A fitted model's guesses for materials that may not exist.

Calculations on monolayer GeS on TaS2 with ML-r²SCAN+rVV10 yield an unrelaxed work of adhesion of 0.37 J/m2.
With ML-r²SCAN+rVV10, we obtain for single-layer PbI2 in contact with Zr (0001) an unrelaxed work of adhesion of 2.90 J/m2.
Calculations on monolayer TiS3 on Ru(10-10) with ML-r²SCAN+rVV10 yield an unrelaxed work of adhesion of 4.37 J/m2.
With ML-r²SCAN+rVV10, we obtain for single-layer Bi2Se3 in contact with Pb (111) an unrelaxed work of adhesion of 0.45 J/m2.
With ML-r²SCAN+rVV10, we obtain for monolayer antimonene on NiSi2(111) an unrelaxed work of adhesion of 0.79 J/m2.
With ML-r²SCAN+rVV10, we obtain for single-layer HfS2 in contact with Ir (100) an unrelaxed work of adhesion of 2.03 J/m2.
With ML-r²SCAN+rVV10, we obtain for single-layer BiOI in contact with RuO2 (110) an unrelaxed work of adhesion of 0.39 J/m2.
Calculations on single-layer SnSe in contact with VSe2 with ML-r²SCAN+rVV10 yield an unrelaxed work of adhesion of 0.40 J/m2.
With ML-r²SCAN+rVV10, we obtain for monolayer phosphorene on Ru(10-11) an unrelaxed work of adhesion of 4.95 J/m2.
With ML-r²SCAN+rVV10, we obtain for single-layer Bi2Se3 in contact with Co (0001) an unrelaxed work of adhesion of 1.94 J/m2.
Calculations on single-layer PdSe2 in contact with In (101) with ML-r²SCAN+rVV10 yield an unrelaxed work of adhesion of 0.63 J/m2.
Calculations on single-layer h-BN in contact with VN (100) with ML-r²SCAN+rVV10 yield an unrelaxed work of adhesion of 0.41 J/m2.